Estimated by a model fitted to DFT

When Ca migration by the interstitial mechanism in SiC (P63mc) (4H, charge +2) is calculated with ML-DFT-r2SCAN, the migration barrier is 2.39 eV.